Surrogate-model predictions

[surrogate r²SCAN+rVV10] film of Ca(001) on IrO2(101) (rutile structure) (remark: this method has passed no lab check, and failed one on pairs that react): work of separation = 3.74 J/m²
[surrogate r²SCAN+rVV10] film of Be(0001) on BaWO4(101) (scheelite structure) (remark: this method failed a lab check: a work of adhesion's change between two substrates): work of separation = 0.44 J/m²
[surrogate r²SCAN+rVV10] FeB(110)/Hf(0001): work of separation = 3.98 J/m²
[surrogate r²SCAN+rVV10] Ho(10-10)/orthorhombic perovskite BaTiO3(100) (remark: this method failed a lab check: work of separation): work of separation = 2.91 J/m²
[surrogate r²SCAN+rVV10] P-3m1 CaCd2P2(0001) on Pnma SrV2O6(100): work of separation = 0.44 J/m²
[surrogate r²SCAN+rVV10] TiAl(110)/Ni(110): work of separation = 4.41 J/m²
[surrogate r²SCAN+rVV10] AlAs(111)A/SrIn2P2(0001): work of separation = 1.2 J/m²
[surrogate r²SCAN+rVV10] Cu(111)/TbHg(110): work of separation = 2.57 J/m²
[surrogate r²SCAN+rVV10] Cmcm ZrSi2(001) on Fm-3m PbSe(110) (remark: this method failed a lab check: work of separation): work of separation = 0.97 J/m²
[surrogate r²SCAN+rVV10] HoTl(111)/Nb(111): work of separation = 2.99 J/m²
[surrogate r²SCAN+rVV10] I41/amd MoB(001) on Pnnm PtGe2(101): work of separation = 2.76 J/m²
[surrogate r²SCAN+rVV10] TaIr3(100)/Sr3Ti2O7(001) (remark: this method failed a lab check: work of separation): work of separation = 2.76 J/m²